| formula | symmetry | system | functional | remark | result |
|---|---|---|---|---|---|
| NaAl(CO3)2 | R-3 | (0001) surface | ML-r²SCAN | - | surface energy σ 0.58 J/m^2 |
| P-3m1 MgI2(0001) on Pm-3m BaSnO3(110), fit 2 | - | - | ML-r2SCAN+rVV10 with HSE06 band edges | - | valence band lineup (film measured from the substrate) 0.94 eV |
| B1 LiF(100) with a monoclinic V2O5(001) overlayer | - | - | ML-r2SCAN+rVV10 with HSE06 band edges | - | valence band lineup (film measured from the substrate) -0.34 eV |
| SrLuYTiO6 | Pc | - | ML-r²SCAN | - | modulus of rigidity (G) 86 GPa |
| Al0.0625Ga0.9375P/GaAs heterojunction, strained to GaP (001) | - | - | ML-HSE06 + spin-orbit coupling | this method failed a lab check | valence band lineup (first layer measured from the second layer) -0.76 eV |
| (010)-oriented KTlSe3 surface | Cmc21 | - | ML-r²SCAN | - | surface energy σ 0.16 J/m^2 |
| Ta2NiS6 | P-31m | - | ML-r2SCAN+D4 | - | estimated band gap Eg 0.06 eV |
| HfMg3 deposited on a-HfO2 | - | - | ML-r²SCAN | a learned potential made the glass; this method failed a lab check | gate electrode EWF 3.29 eV |
| Ru | P63/mmc | single cobalt impurity atom | ML-r²SCAN | - | solution enthalpy referenced to the pure solute element 0.57 eV |
| BaGa2Te4 | Cccm | - | ML-HSE06 | - | estimated band gap Eg 1.17 eV |
| Ir(001) on SrMoO4(001) (scheelite structure) | - | - | ML-r2SCAN+rVV10 with HSE06 band edges | - | Ec − EF at the interface 1.40 eV |
| PtCaSe2 | Pbcm | - | ML-r²SCAN | - | estimated band gap Eg 0.76 eV |